Machine-learning estimates, not calculations

{"formula": "α-quartz GeO2", "sg": "P3121", "case": "(K_i–W_Ge) defect complex", "xc": "surrogate HSE", "remark": "shallow levels aren't counted", "(3+/2+) triple donor level above the valence band [eV]": 2.27}